formula, space group, functional, bulk elastic modulus [GPa]
Ba₅Mg₄Pd₄, P-3m1, ML-DFT (r2SCAN), 25
Cu15In4CrS20, I-4, ML-r2SCAN+rVV10, 84
Sc₄TaS₃, Cmmm, ML-DFT (r2SCAN), 104
Sc₄Ru₃In, Cmmm, ML-DFT (r2SCAN), 128
Cs₂K₅Li₅Ba₅Zn₆GeF₃₆, Cm, ML-DFT (r2SCAN), 60
AcNiC2, Pmc21, ML-DFT (r2SCAN), 128
HgSiN₂, Pna2₁, ML-DFT (r2SCAN), 182
Zr₃Pa₃Ge₂Si₉, Imm2, ML-DFT (r2SCAN), 125